MnCr6Ag6 (Imm2) was studied in ML-r2SCAN, where its predicted energy band gap equals 0.00 eV.
Within ML-r2SCAN, the (102) surface of Zr4Cu2Au5 (P2/m) is found to have a work function of 4.11 eV.
Within ML-r2SCAN, FeMn₃S₄(1 0 2̄) (No. 2) (from the bulk band edges) is found to have an E_vac − E_VBM of 4.91 eV.
amorphous Zr81Bi19 oxide was studied in ML-r²SCAN+rVV10 (remark: a learned potential made the glass), where its elastic modulus (E) equals 117 GPa.
H₁₄C₉N₂O₃ (No. 14) was studied in ML-r²SCAN+rVV10, where its predicted energy band gap equals 3.28 eV.
amorphous Zr–Al–Si–O–N (21.2 at.% Zr, 14.7 at.% Al, 4.9 at.% Si, 29.6 at.% O and 29.6 at.% N) was studied in ML-r²SCAN+rVV10 (remark: a learned potential made the glass), where its ΔE_form equals -2.40 eV per atom.
Within ML-r²SCAN+rVV10, ZnGa2Br8 (C2/m) is found to have an effective mass of electrons of 0.45 m_e.
Within ML-r2SCAN, the (101) surface of AgSr2ScO4 (I-42m) is found to have an E_vac − E_VBM of 4.00 eV.